Estimates, from a fitted model

ML-estimated a lattice parameter [Å]
Ca2PCl [R-3m], 4.232
intermetallic Cr0.05Be0.95 [P63/mmc], 5.939
intermetallic Ag0.9Au0.1 [Fm-3m], 7.15
europium zinc copper oxide (EuZn4Cu3O12) [Im-3], 8.06
NaH0.93F0.07 [Fm-3m], 5.635
intermetallic Cr0.86V2.14Ga [Pm-3n], 5.796
intermetallic LaHfPt [P-62m], 7.64
intermetallic Cu8.996Pd0.884Au0.156Sn2.964 [P63/m], 7.98
DyK2Ni [P4/nmm], 5.185
FeK2MnN6O6 [Fm-3m], 8.88
Gd3FeCu5 [R-3], 7.62
nickel palladium nitride (Ni12Pd2N7) [P-6], 6.197
GeNZr3 [Pm-3m], 5.269
Cs4GeS4 [P-43n], 12.23
NdPSZn [P4/nmm], 4.083
Bi2C9O12 [Pm-3], 9.71
H4LiO9SiZr2 [P42/mcm], 7.12
intermetallic Ti0.876Fe0.957Co0.957Mo0.21 [P63/mmc], 5.110
Na0.08Li0.92Ca2CoN2 [P42/mnm], 5.652
Bi2ITe4Yb [P4/mmm], 4.434
palladium cadmium oxide (PdCdO2) [R-3m], 3.369
intermetallic CaBe2Sn2 [P4/nmm], 4.231
calcium molybdenum oxide (Ca3MoO6) [R3], 7.85
calcium antimonide (Ca11Sb10) [I4/mmm], 6.68
As2GeMg3O14Pb3 [P321], 8.83
Cl2OTi2 [P-3m1], 3.597
AsLuMg2O6 [Fm-3m], 7.19
Co2.1Sc0.9SbO6 [R3], 5.258
Bi2N3Pb2Te2 [P-3m1], 4.182
Ru2W [P63/mmc], 3.743
vanadium iron palladium nitride (V2FePd5N2) [P4/mbm], 6.219
intermetallic Ce6Ga4Pd13 [Im-3m], 8.34